| compound | method | specific interfacial energy [J m⁻²] |
|---|---|---|
| TaC/GaN(0001) contact | ML-r2SCAN meta-GGA | -0.16 |